Cd<sub>5</sub>AlI<sub>2</sub> (space group I4/mmm, no. 139) | ML-r2SCAN+rVV10 | bulk elastic modulus 26.0 GPa
MnSO<sub>3</sub> (space group Fmmm, no. 69) | ML-HSE | predicted energy gap 4.85 eV
Sr<sub>0.5</sub>Ba<sub>0.5</sub>ZrO<sub>3</sub>–LaLuO<sub>3</sub> heterointerface grown on KTaO<sub>3</sub>(001) | an ML model of a dielectric-dependent hybrid+SOC (remark: this method failed a lab check) | CBM of LaLuO<sub>3</sub> relative to Ba<sub>0.5</sub>Sr<sub>0.5</sub>ZrO<sub>3</sub> 1.95 eV
Sr<sub>2</sub>PoF<sub>2</sub> (space group I4/mmm, no. 139) | ML-r²SCAN | m<sub>h</sub>* 0.55 m₀
K6RbCs2P3 (space group Pmmn, #59) | ML-HSE | electronic part of the relative permittivity (ε<sub>el</sub>) 5.30
monoclinic MgMoO<sub>4</sub>(110) with a cubic SrF<sub>2</sub>(111) overlayer | ML-r2SCAN+rVV10 (remark: this method failed a lab check) | W<sub>sep</sub> 0.58 J m⁻²
amorphous Pd60Ti40 oxide | ML-r2SCAN with HSE06's shift (remark: a learned potential made the glass; this method failed a lab check) | predicted Tauc gap 3.41 eV
Ba<sub>6</sub>RhIn<sub>2</sub> (space group Pnnm, no. 58) | ML-r²SCAN | plasma frequency ω<sub>p</sub> 1.41 eV
ZnHfF<sub>6</sub> (space group P2<sub>1</sub>/c, no. 14), neutral V<sub>Hf</sub> defect, Hf-rich limit | ML-r²SCAN | E<sub>form</sub> 16.49 eV
amorphous Mg62La38 oxide | ML-r2SCAN with HSE06's shift (remark: a learned potential made the glass; this method failed a lab check) | predicted Tauc gap 4.96 eV
(100) Hg<sub>2</sub>SiTe<sub>4</sub> surface (space group I-42m, no. 121) | ML-r²SCAN | valence band maximum below the vacuum level 5.35 eV
WSSe monolayer (S side down)/TiTe<sub>2</sub> interface | ML-r2SCAN+rVV10 | work of adhesion W<sub>adh</sub> for rigid separation 0.27 J m⁻²